Machine-learning estimates, not calculations

When a Si–Te defect pair (Si_{In}–Te_{P}) in ZB indium phosphide is calculated with ML-estimated HSE, the E_bind (energy released on pairing) for Si_{In}^+ + Te_{P}^+ → (Si_{In}–Te_{P})^2+ is -0.44 eV. When C on O's site next to Mo on Hf's site in monoclinic HfO2 (P21/c) is calculated with surrogate HSE, the E_bind (energy released on pairing) for C_{O}^3+ + Mo_{Hf}^+ → (C_{O}–Mo_{Hf})^4+ is 0.28 eV. When a Ca–Hf defect pair (Ca_{Ga}–Hf_{Ga}) in wurtzite gallium nitride is calculated with ML-predicted HSE, the E_bind (energy released on pairing) for neutral pair from neutral constituents is 3.28 eV. When a Si–Sn defect pair (Si_{O}–Sn_{La}) in hexagonal lanthanum oxide (#164) is calculated with estimated HSE, the E_bind (energy released on pairing) for Si_{O}^2- + Sn_{La}^+ → (Si_{O}–Sn_{La})^- is 2.25 eV. When Ta on Al's site next to Ti on Al's site in alpha-Al2O3 (R-3c) is calculated with surrogate HSE, the E_bind (energy released on pairing) for Ta_{Al}^0 + Ti_{Al}^0 → (Ta_{Al}–Ti_{Al})^0 is 1.16 eV. We ran ML-HSE on a Mg–Na defect pair (Mg_{Zn}–Na_{Ga}) in IGZO (#10) (ordered alloy) and found that its E_bind (energy released on pairing) for Fermi level in the middle of the gap is -0.01 eV. We ran ML-estimated HSE on a F–Fe defect pair (F_{i}–Fe_{i}) in 4H-silicon carbide (#186) and found that its E_bind (energy released on pairing) for F_{i}^+ + Fe_{i}^2+ → (F_{i}–Fe_{i})^3+ is -0.05 eV. We ran ML-estimated HSE on a C–Fe defect pair (C_{O}–Fe_{Ga}) in monoclinic gallium oxide and found that its E_bind (energy released on pairing) for Fermi level at the host's own trapped hole's level is -0.12 eV. When a Ca–Fe defect pair (Ca_{Zr}–Fe_{i}) in m-zirconia is calculated with ML-predicted HSE, the E_bind (energy released on pairing) for Ca_{Zr}^2- + Fe_{i}^+ → (Ca_{Zr}–Fe_{i})^- is 0.78 eV. When a Na–Si defect pair (Na_{i}–Si_{i}) in c-silicon is calculated with estimated HSE, the E_bind (energy released on pairing) for Na_{i}^+ + Si_{i}^- → (Na_{i}–Si_{i})^0 is 1.01 eV. When a Sb–Cr defect pair (Sb_{Ga}–Cr_{i}) in zinc-blende gallium arsenide is calculated with ML-predicted HSE, the E_bind (energy released on pairing) for Sb_{Ga}^2+ + Cr_{i}^0 → (Sb_{Ga}–Cr_{i})^2+ is 0.17 eV. When Bi on C's site next to N on C's site in C (Fd-3m) is calculated with estimated HSE, the E_bind (energy released on pairing) for neutral pair from neutral constituents is 3.43 eV. When a C–Fe defect pair (C_{O}–Fe_{Cu}) in cuprous oxide (#224) is calculated with estimated HSE, the E_bind (energy released on pairing) for C_{O}^0 + Fe_{Cu}^+ → (C_{O}–Fe_{Cu})^+ is 0.8 eV. When Sc on Si's site next to interstitial Li in α-quartz SiO2 (P3221) is calculated with ML-HSE, the E_bind (energy released on pairing) for neutral pair from neutral constituents is 7.43 eV. We ran ML-estimated HSE on a Mg–Fe defect pair (Mg_{In}–Fe_{i}) in cubic indium oxide and found that its E_bind (energy released on pairing) for Mg_{In}^- + Fe_{i}^+ → (Mg_{In}–Fe_{i})^0 is 0.81 eV. When a La–Mn defect pair (La_{B}–Mn_{i}) in c-boron arsenide is calculated with ML-HSE, the E_bind (energy released on pairing) for La_{B}^0 + Mn_{i}^0 → (La_{B}–Mn_{i})^0 is 0.22 eV.